Estimated by a model fitted to DFT

zinc-blende SiGe (F-43m), Au–As complex (Au_Ge–As_Si), compositionally ordered alloy by ML-predicted HSE06 → binding energy (positive if they attract) (As_Si(+1) + Au_Ge(-2) → As_Si–Au_Ge(-1)) 1.11 eV
rutile SnO2, Cr–Nb complex (Cr_i–Nb_Sn) by surrogate HSE06 (remark: shallow levels aren't counted) → transition level above valence band (+2/+1) 2.13 eV
hexagonal La2O3 (P-3m1), H–Sc complex (H_i–Sc_La) by ML-HSE06 → binding energy (positive if they attract) (Sc_La(0) + H_i(+1) → Sc_La–H_i(+1)) 0.43 eV
ZnTe, vacancy–Re complex (V_Zn–Re_Zn) by ML-predicted HSE06 → binding energy (positive if they attract) (Re_Zn(0) + v_Zn(-2) → Re_Zn–v_Zn(-2)) 0.16 eV
tetragonal GeO2, Sc–P complex (Sc_Ge–P_O) by ML-predicted HSE06 → binding energy (positive if they attract) (between neutral defects) 1.39 eV
AlN, diffusion of the As_Al-V_Al complex, q = -3 by ML-r2SCAN → migration barrier 2.64 eV
wurtzite BeO, Li–As complex (Li_Be–As_Be) by ML-estimated HSE06 (remark: shallow levels aren't counted) → transition level above valence band (+2/+1) 3.03 eV
ZnSe, Cr–vacancy complex (Cr_i–V_Zn) by surrogate HSE06 → binding energy (positive if they attract) (between neutral defects) 3.22 eV
HfO2 (Pca21), vacancy–Sn complex (V_O–Sn_Hf) by surrogate HSE06 → binding energy (positive if they attract) (Sn_Hf(-2) + v_O(0) → Sn_Hf–v_O(-2)) 1.3 eV
cubic Y2O3 (Ia-3), Mg on Y's site next to interstitial O by ML-HSE06 (remark: shallow levels aren't counted) → transition level above valence band (-1/-3) 2.48 eV
ZrO2 (P21/c), Si interstitial migration, monoclinic, q = -2 by estimated r2SCAN → migration barrier 1.97 eV
alpha-SnO (P4/nmm), Mo on Sn's site next to P on Sn's site by surrogate HSE06 → binding energy (positive if they attract) (Mo_Sn(0) + P_Sn(+1) → Mo_Sn–P_Sn(+1)) 0.59 eV
cubic Sc2O3 (Ia-3), W–Be complex (W_Sc–Be_Sc) by ML-HSE06 (remark: shallow levels aren't counted) → transition level above valence band (+2/+1) 2.71 eV
h-BN, Sr–In complex (Sr_B–In_B) by surrogate HSE06 → binding energy (positive if they attract) (between neutral defects) 1.08 eV
alpha-quartz SiO2 (P3221), K–K complex (K_i–K_i) by estimated HSE06 → binding energy (positive if they attract) (K_i(+1) + K_i(+1) → K_i–K_i(+2)) -0.95 eV
Si, Cl–B complex (Cl_i–B_Si) by surrogate HSE06 → binding energy (positive if they attract) (Fermi level at the valence band's top) 0.77 eV